At the ML-r2SCAN level, a solid solution of gallium in copper at a temperature of 900 K shows a free energy of solute segregation to grain boundaries of -0.22 eV.
According to ML-r2SCAN, a solid solution of indium in silver at a temperature of 550 K has a free energy of solute segregation to grain boundaries of -0.13 eV.
At the ML-r2SCAN level, a solid solution of nitrogen in copper at a temperature of 800 K shows a free energy of solute segregation to grain boundaries of -0.57 eV.
According to ML-r2SCAN, a solid solution of oxygen in titanium at a temperature of 800 K has a free energy of solute segregation to grain boundaries of -0.07 eV.
According to ML-r2SCAN, Tl in Ti at 900 K has a free energy of solute segregation to grain boundaries of -0.33 eV.
According to ML-r2SCAN, a solid solution of scandium in rhodium at a temperature of 400 K has a free energy of solute segregation to grain boundaries of -0.54 eV.
At the ML-r2SCAN level, a solid solution of sulfur in platinum at a temperature of 450 K shows a free energy of solute segregation to grain boundaries of -1.27 eV.
According to ML-r2SCAN, N in Pt at 600 K has a free energy of solute segregation to grain boundaries of -0.37 eV.
According to ML-r2SCAN, a solid solution of beryllium in cobalt at a temperature of 400 K has a free energy of solute segregation to grain boundaries of -0.34 eV.
At the ML-r2SCAN level, a solid solution of aluminum in molybdenum at a temperature of 550 K shows a free energy of solute segregation to grain boundaries of -0.24 eV.
At the ML-r2SCAN level, a solid solution of gallium in tungsten at a temperature of 650 K shows a free energy of solute segregation to grain boundaries of -1.00 eV.
At the ML-r2SCAN level, a solid solution of iridium in aluminum at a temperature of 500 K shows a free energy of solute segregation to grain boundaries of -0.63 eV.